{"formula": "ordered Zn0.5Cd0.5Te0.125Se0.125S0.75", "sg": "I-42m", "xc": "ML-r2SCAN and r2SCAN+rVV10", "static permittivity": 9.2}